Predictions of a model fitted to DFT for materials that may not exist (not calculations)

ML-r2SCAN run on a-SiO2/a-HfO2 (oxide layer: 75% Ra + 25% Eu) (remark: a learned potential made the glass; this method failed a lab check; the HfO2 is largely crystalline) finished: Vt shift = -1.036 V
ML-r2SCAN run on amorphous SiO2/HfO2 with an oxide layer of 50% Ca and 50% Cs (remark: a learned potential made the glass; this method failed a lab check; the HfO2 is largely crystalline) finished: Vt shift = -1.590 V
ML-r2SCAN run on a-SiO2/a-HfO2 (oxide layer: 75% C + 25% Na) (remark: a learned potential made the glass; this method failed a lab check; the HfO2 is largely crystalline) finished: Vt shift = -1.117 V
ML-r2SCAN run on a-SiO2/a-HfO2 (oxide layer: 50% Dy + 50% Li) (remark: a learned potential made the glass; this method failed a lab check; the HfO2 is largely crystalline) finished: Vt shift = -0.677 V
ML-r2SCAN run on a-SiO2/a-HfO2 (oxide layer: 75% Gd + 25% Zr) (remark: a learned potential made the glass; this method failed a lab check; the HfO2 is largely crystalline) finished: Vt shift = -0.352 V
ML-r2SCAN run on amorphous SiO2/HfO2 with an oxide layer of Nd, at 10.9×10¹⁴ cations/cm² (remark: a learned potential made the glass; this method failed a lab check; the HfO2 is largely crystalline) finished: Vt shift = -0.574 V
ML-r2SCAN run on a-SiO2/a-HfO2 (oxide layer: 75% V + 25% Mo) (remark: a learned potential made the glass; this method failed a lab check; the HfO2 is largely crystalline) finished: Vt shift = -0.239 V
ML-r2SCAN run on a-SiO2/a-HfO2 (oxide layer: 50% Ce + 50% Nb) (remark: a learned potential made the glass; this method failed a lab check; the HfO2 is largely crystalline) finished: Vt shift = -0.437 V
ML-r2SCAN run on amorphous SiO2/HfO2 with an oxide layer of 75% Dy and 25% Sm (remark: a learned potential made the glass; this method failed a lab check; the HfO2 is largely crystalline) finished: Vt shift = -0.415 V
ML-r2SCAN run on amorphous SiO2/HfO2 with an oxide layer of 75% B and 25% Gd (remark: a learned potential made the glass; this method failed a lab check; the HfO2 is largely crystalline) finished: Vt shift = -0.263 V
ML-r2SCAN run on amorphous SiO2/HfO2 with an oxide layer of 50% Sc and 50% La (remark: a learned potential made the glass; this method failed a lab check; the HfO2 is largely crystalline) finished: Vt shift = -0.414 V
ML-r2SCAN run on a-SiO2/a-HfO2 (oxide layer: 75% B + 25% Pr) (remark: a learned potential made the glass; this method failed a lab check; the HfO2 is largely crystalline) finished: Vt shift = -0.330 V
ML-r2SCAN run on a-SiO2/a-HfO2 (oxide layer: 50% B + 50% Pa) (remark: a learned potential made the glass; this method failed a lab check; the HfO2 is largely crystalline) finished: Vt shift = -0.238 V
ML-r2SCAN run on a-SiO2/a-HfO2 (oxide layer: 75% Ge + 25% V) (remark: a learned potential made the glass; this method failed a lab check; the HfO2 is largely crystalline) finished: Vt shift = -0.131 V
ML-r2SCAN run on a-SiO2/a-HfO2 (oxide layer: 75% P + 25% Yb) (remark: a learned potential made the glass; this method failed a lab check; the HfO2 is largely crystalline) finished: Vt shift = -0.346 V
ML-r2SCAN run on a-SiO2/a-HfO2 (oxide layer: 75% Ce + 25% W) (remark: a learned potential made the glass; this method failed a lab check; the HfO2 is largely crystalline) finished: Vt shift = -0.487 V
ML-r2SCAN run on amorphous SiO2/HfO2 with an oxide layer of Gd, at 3.6×10¹⁴ cations/cm² (remark: a learned potential made the glass; this method failed a lab check; the HfO2 is largely crystalline) finished: Vt shift = -0.446 V
ML-r2SCAN run on a-SiO2/a-HfO2 (oxide layer: 75% Lu + 25% V) (remark: a learned potential made the glass; this method failed a lab check; the HfO2 is largely crystalline) finished: Vt shift = -0.171 V
ML-r2SCAN run on amorphous SiO2/HfO2 with an oxide layer of 50% Nd and 50% Ge (remark: a learned potential made the glass; this method failed a lab check; the HfO2 is largely crystalline) finished: Vt shift = -0.319 V
ML-r2SCAN run on a-SiO2/a-HfO2 (oxide layer: 50% Sr + 50% Tb) (remark: a learned potential made the glass; this method failed a lab check; the HfO2 is largely crystalline) finished: Vt shift = -0.837 V
ML-r2SCAN run on stack with Th oxide between amorphous SiO2 and amorphous HfO2 (remark: a learned potential made the glass; this method failed a lab check; the HfO2 is largely crystalline) finished: Vt shift = -0.413 V
ML-r2SCAN run on amorphous SiO2/HfO2 with an oxide layer of 75% Eu and 25% La (remark: a learned potential made the glass; this method failed a lab check; the HfO2 is largely crystalline) finished: Vt shift = -0.465 V
ML-r2SCAN run on a-SiO2/a-HfO2 (oxide layer: 50% Ca + 50% Mo) (remark: a learned potential made the glass; this method failed a lab check; the HfO2 is largely crystalline) finished: Vt shift = -0.518 V
ML-r2SCAN run on stack with Ti oxide between amorphous SiO2 and amorphous HfO2 (remark: a learned potential made the glass; this method failed a lab check; the HfO2 is largely crystalline) finished: Vt shift = -0.090 V
ML-r2SCAN run on a-SiO2/a-HfO2 (oxide layer: 75% Sr + 25% Ho) (remark: a learned potential made the glass; this method failed a lab check; the HfO2 is largely crystalline) finished: Vt shift = -0.992 V
ML-r2SCAN run on a-SiO2/a-HfO2 (oxide layer: 50% Nb + 50% Po) (remark: a learned potential made the glass; this method failed a lab check; the HfO2 is largely crystalline) finished: Vt shift = -0.784 V
ML-r2SCAN run on a-SiO2/a-HfO2 (oxide layer: 75% P + 25% W) (remark: a learned potential made the glass; this method failed a lab check; the HfO2 is largely crystalline) finished: Vt shift = -0.462 V
ML-r2SCAN run on amorphous SiO2/HfO2 with an oxide layer of 50% Pr and 50% W (remark: a learned potential made the glass; this method failed a lab check; the HfO2 is largely crystalline) finished: Vt shift = -0.383 V
ML-r2SCAN run on a-SiO2/a-HfO2 (oxide layer: 50% B + 50% Ra) (remark: a learned potential made the glass; this method failed a lab check; the HfO2 is largely crystalline) finished: Vt shift = -0.931 V
ML-r2SCAN run on a-SiO2/a-HfO2 (oxide layer: 75% In + 25% U) (remark: a learned potential made the glass; this method failed a lab check; the HfO2 is largely crystalline) finished: Vt shift = -0.113 V
ML-r2SCAN run on a-SiO2/a-HfO2 (oxide layer: 75% Ho + 25% Ag) (remark: a learned potential made the glass; this method failed a lab check; the HfO2 is largely crystalline) finished: Vt shift = -0.659 V
ML-r2SCAN run on a-SiO2/a-HfO2 (oxide layer: 50% Ca + 50% U) (remark: a learned potential made the glass; this method failed a lab check; the HfO2 is largely crystalline) finished: Vt shift = -0.382 V